Approximate values from a learned model for materials that may not exist (not calculations):

compound & space group & functional & direct optical absorption onset E$_{onset}$ at 1 μm⁻¹ [eV] \\
\hline
Ba$_{2}$BiScTe$_{5}$ & Cmc2$_{1}$ & ML-r2SCAN+rVV10 shifted to the HSE06 gap & 1.82 \\
NpAgBr2Cl4 & P1 & ML-r2SCAN+rVV10 shifted to the HSE06 gap & 1.34 \\
Ca3Pb2MoO9 & C2/m & ML-r2SCAN+U shifted to the HSE06 gap & 1.53 \\
AgIn5Te8 & P-42m & ML-r2SCAN+rVV10 shifted to the HSE06 gap & 1.21 \\